Properties predicted by machine learning for materials that may not exist (not calculations).

Cr1 Po2 (P63/mmc) by ML-r2SCAN+rVV10 → DOS at E_F 0.429 per eV per atom
Au1 Ge2 Sr2 (C2/m) by ML-r2SCAN meta-GGA → DOS at E_F 0.439 per eV per atom
Ca2 Ga3 In1 Mg4 (P-4m2) by ML-r2SCAN meta-GGA → DOS at E_F 0.435 per eV per atom
Sc5 Zr3 (Pmn21) by ML-r2SCAN meta-GGA → DOS at E_F 1.02 per eV per atom